Read every value below as a machine-learned estimate of what the stated method would give, not as a calculation or measurement. Some random noise has been added.

Our ML-estimated HSE06 estimate of the binding energy (cost of moving the two defects far apart, all species neutral) for Ge (Fd-3m) with an interstitial Pt atom sitting right next to Bi occupying one Ge site is 0.5 eV.
The ML-estimated r2SCAN data give the relaxed separation energy per unit area for the Cu(111)/ilmenite-type ZnTiO3(0001) boundary decorated with C at an areal density of 10.5 nm^-2 (remark: not checked against measurements) as about 0.2 J/m2.
With ML-estimated HSE06, the binding energy (neutral pair relative to its separate neutral parts, positive if bound) for Au at a site normally held by Ga and an extra B atom between lattice sites side by side in InGaZnO4 is 3.1 eV.
Next is B occupying one Si site at the junction of Ti2In5 and Si(001) (remark: an idealized interface), where ML-estimated r2SCAN puts the segregation energy (dopant energy at the best interface site minus that inside the semiconductor) at -1.3 eV.
For S substituting for Si at the interface of Si(001) with an overlayer of amorphous SiO1.22N0.52 (remark: an idealized interface; a learned potential made the glass), the segregation energy (dopant energy at the best interface site minus that inside the semiconductor) expected from ML-estimated r2SCAN is -1.6 eV.
Modelling a vacancy whose nearest neighbours include one B and one N in silicon with ML-estimated HSE06, one finds that the cluster binding energy (isolated neutral vacancy and dopants minus the neutral cluster) is about 3.04 eV.
Property: solute segregation energy (energy with the dopant at its preferred interface site less that with it in the semiconductor); system: In on a host lattice site at the Si(110) face beneath a layer of V3Ge (remark: an idealized interface); ML-estimated r2SCAN value: -1.3 eV.
Q: What is the ML-estimated HSE06 defect-defect binding energy for substitutional B on the Si site as a nearest neighbour of As on the Si sublattice in SiGe (remark: all defects neutral)? A: 1.2 eV.
Modelling germanium containing a single Hf interstitial attached to a dopant-vacancy complex of composition Sb4V with ML-estimated HSE06, one finds that the trapping energy (energy released when the neutral cluster binds one more neutral interstitial) is 1.2 eV.
